Estimated by a model fitted to DFT

[estimated r2SCAN+rVV10] rock-salt HoS (100)/marcasite-type CuSe₂ (101) junction: interfacial work of separation = 1.57 J/m²
[estimated r2SCAN+rVV10] cubic YSe (100)/rhombohedral Ca₂PI (10-14) junction (remark: this method failed a lab check: work of separation): interfacial work of separation = 0.44 J/m²
[estimated r2SCAN+rVV10] β-Ta₂N (11-2-1)/tetragonal Co₂B (110) junction: interfacial work of separation = 4.49 J/m²